Learned estimates of DFT results (not calculations):

compound	space group	theory	remark	result
AgGa(SO4)2	Pnnm, #58	ML-r2SCAN shifted to the HSE06 gap	-	c-axis refractive index at 589 nm 1.69
Sr3Cu2Sn4	C2/m	ML-r2SCAN	-	second-order elastic constant C13 26 GPa
amorphous tungsten-silicon-hydrogen (54 at.% W, 15 at.% Si and 31 at.% H, ρ = 1.986 g/cm³)	-	ML-r2SCAN+rVV10	a learned potential made the glass; the potential biases the coordination	mean coordination number ⟨r⟩ 7.2
Ca8Nb4Al2O21	P4/mcc, #124	ML-r2SCAN shifted to the HSE06 gap	-	estimated absorption onset energy minus bandgap 0.650 eV
BaScGa	P4/nmm, #129	ML-r2SCAN	-	total density of states (TDOS) at EF 0.118 per eV per atom
POF	P3m1	ML-r2SCAN+rVV10 shifted to the HSE06 gap	-	optical birefringence (λ → ∞) 0.177
Sc3Pt4Ga2	C2/m, #12	ML-r2SCAN	-	interband contribution to ε2 at 1 eV 34.1
Sc2Ti3AsN6	Pmmm, #47	ML-r2SCAN	-	interband contribution to ε2 at 2 eV 7.4